Values estimated by a neural network for materials that may not exist (not simulated directly):

V6O13 (hexavanadium tridecaoxide) (space group C2/m), neutral Vac_V, V-rich / ML-r²SCAN+U / unrelaxed formation energy: 9 eV
HgGaSbTe (space group Cmmm) / ML-r²SCAN+rVV10 / reflectance (dip in reflectance): 39 %
CaCu6Ni2 (space group P4/mmm) / ML-r2SCAN / interband ε2 (3 eV): 10
ScMgZn (space group P-62m) / ML-r2SCAN / rms Fermi velocity: 3.9 ×10⁵ m/s
Cu3TaTe2S2 (space group Cmm2) / ML-r2SCAN / vibrational free energy (600 K): -168 meV/atom
GeW2O7 (space group C2) / ML-r²SCAN+U+rVV10 / elastic constant (C33): 171 GPa
Zr4MnRuSb2 (space group Pm) / ML-r2SCAN / states at Fermi level with spin-orbit coupling: 0.60 per eV per atom
Cu2Pu2TeS3 (space group C2) / ML-r2SCAN / largest clamped film e31f: 0.31 C/m²
non-crystalline silicon-carbon-nitrogen-hydrogen (21 at.% Si, 35 at.% C, 14 at.% N and 30 at.% H, ρ = 2.771 g/cm³) / ML-r²SCAN+rVV10 (remark: a learned potential made the glass) / mean bond length: 1.71 Å
PuO2 (plutonium(IV) oxide) (space group Pnma) / ML-r²SCAN shifted to the HSE06 gap / efficiency of an ideal solar cell 0.5 μm thick by direct absorption: 9 %
K2In3 (space group I4/mmm) / ML-r²SCAN + SOC / conduction spin splitting coefficient α: 0.000 eV Å
YLa2Ga3 (space group P-3m1) / ML-r2SCAN / reflectance (633 nm): 62 %
Sr5Pt2SO11 (space group Pnma) / ML-r²SCAN+U / universal anisotropy index: 0.5
MgGa4Sb4Te (space group R3m), Sn on Sb's site / ML-r²SCAN+rVV10 with HSE06 band edges (remark: further charges may be stable) / transition level below conduction band (0/-1): 1.0 eV
KLiRhF5 (space group C2/c), 300 K / ML-r2SCAN / lattice thermal conductivity (c): 1.9 W/(m K)
Ni2CoSi (space group Pm) / ML-r2SCAN / interband ε2 (5 eV): 7.8
HgWO2(TeO3)2 (space group C2/m) / ML-r²SCAN+rVV10 / estimated least direct gap with spin-orbit coupling: 3.1 eV
MgTi2O2(AsO4)2 (space group P21/c) / ML-r²SCAN+rVV10 / volume: 12 Å³/atom
Au2Sb2S6 (space group C2/m) / ML-r²SCAN+rVV10 / reflectance (650 nm): 32 %
MgGeN2 (space group Pna21) / ML-r2SCAN / ionic permittivity: 3.9
Ag3GeF7 (space group P-1) / ML-r2SCAN / electronic polarisability: 14 Å³ per formula unit
ZnxCd1−xSe (x = 0.5)–InxAl1−xAs (x = 0.1875) heterointerface grown on InP(001) / ML-HSE06 + SOC / estimated first layer's gap: 1.7 eV
NbIrSi2 (space group Immm) / ML-r2SCAN / interband ε2 (1 eV): 26
Hf7ZrNb8S24 (space group P-42m) / ML-r²SCAN+rVV10 / interband ε2 (1 eV): 6